Estimated by a model fitted to DFT

According to estimated HSE06, a sodium–iron defect pair (Na_Cu–Fe_Cu) in cuprite (Cu₂O) (remark: shallow levels aren't counted) has a (+/0) charge transition level above the VBM of 1.31 eV.
At the ML-predicted HSE06 level, an yttrium–lithium defect pair (Y_In–Li_Ga) in CuAu-type In₀.₅Ga₀.₅As (ordered alloy phase) (remark: shallow levels aren't counted) shows a (-/2-) charge transition level above the VBM of 0.25 eV.
At the ML-predicted HSE06 level, As on N's site next to Zn on B's site in BN (F-43m) (remark: shallow levels aren't counted) shows a (2+/+) charge transition level above the VBM of 0.55 eV.
According to ML-predicted HSE06, a tantalum–beryllium defect pair (Ta_In–Be_In) in ZB InP (remark: shallow levels aren't counted) has a (+/0) charge transition level above the VBM of 1.23 eV.
According to ML-estimated HSE06, Pt on C's site next to interstitial Fe in 4H-SiC (P63mc) (remark: shallow levels aren't counted) has a (0/-) charge transition level above the VBM of 2.42 eV.
At the surrogate HSE06 level, a lanthanum–barium defect pair (La_Zr–Ba_Zr) in monoclinic ZrO₂ (remark: shallow levels aren't counted) shows a (0/-) charge transition level above the VBM of 0.89 eV.
At the ML-predicted HSE06 level, a titanium–bromine defect pair (Ti_Mg–Br_O) in rock-salt MgO (remark: shallow levels aren't counted) shows a (2+/+) charge transition level above the VBM of 4.2 eV.
At the surrogate HSE06 level, a scandium–fluorine defect pair (Sc_Sn–F_O) in rutile SnO₂ (remark: shallow levels aren't counted) shows a (2+/+) charge transition level above the VBM of 0.06 eV.
At the ML-predicted HSE06 level, a nickel–strontium defect pair (Niᵢ–Sr_Al) in w-AlN (remark: shallow levels aren't counted) shows a (2+/+) charge transition level above the VBM of 0.29 eV.
At the estimated HSE06 level, a pair made of a vanadium interstitial defect and an oxygen interstitial defect in β-Si₃N₄ (remark: shallow levels aren't counted) shows a (+/0) charge transition level above the VBM of 1.45 eV.
According to ML-HSE06, a tantalum–sodium defect pair (Ta_Zn–Na_Ga) in monoclinic InGaZnO₄ (P2/m) (ordered alloy phase) (remark: shallow levels aren't counted) has a (2+/+) charge transition level above the VBM of 0.2 eV.
According to ML-predicted HSE06, a fluorine–arsenic defect pair (F_O–As_N) in sinoite (Si₂N₂O) (remark: shallow levels aren't counted) has a (2+/+) charge transition level above the VBM of 0.61 eV.